Estimates, from a fitted model

Columns: ML-estimated band gap [electron-volts]; ML-estimated highest phonon frequency [cm⁻¹]; ML-estimated heat conductivity [W/(m K)]; ML-estimated energy of formation [eV/atom]; ML-estimated Debye temperature [K]
AgBiMg0.04Pb0.96Se3, 0.34, 174, 0.39, -0.35, 161
BaSrZnMoO6, 2.7, 814, 2.1, -2.6, 381
CsPdCl0.79Br2.21, 1.9, 310, 0.58, -1.2, 123
Zn3NP, 1.1, 531, 4.5, -0.23, 397
CGeH5Br3N2, 3.0, 2931, 1.2, -0.42, 180
Si2Se3Te, 1.9, 483, 2.6, -0.47, 145
Zn2Sb2O1.4S5.6 (C2/c, no. 15), 2.2, 637, 1.4, -0.63, 229
LiGa0.29In0.71Te2, 1.8, 345, 2.3, -0.70, 181
NaCAsO5, 5.3, 1441, 2.7, -1.7, 444
Co0.6Ni0.4MnO3, 1.3, 676, 4.5, -1.7, 534
Mg0.3Mn0.7SiN2, 3.7, 972, 8, -1.1, 731
P2S3 (P21/c, no. 14), 3.1, 560, 2.9, -0.25, 229
Pb0.3Hg0.7S, 1.7, 324, 0.49, -0.30, 135
Sr0.05Ba0.95Ag2GeS4, 2.0, 401, 0.57, -0.9, 211
B5Ba8FO15, 5.4, 1311, 1.6, -3.1, 289
K0.05Rb4SbTe4H0.95O0.5, 1.5, 920, 0.48, -0.9, 118
YPrSeO2, 3.3, 458, 5.6, -3.5, 343
RbLaSiS4, 3.9, 545, 1.0, -1.7, 226
Nd(BrO3)3, 5.0, 871, 1.4, -0.70, 257
PrZn2.4Cd0.6P3, 0.56, 330, 2.4, -0.69, 323
CsVTe7P2, 0.56, 438, 0.68, -0.34, 122
Cs2SnSb3S3I9, 1.7, 280, 0.28, -0.66, 118
NaLa(W2O5)2, 1.1, 830, 3.5, -2.4, 376
TlScP2S6, 2.3, 614, 1.2, -0.9, 205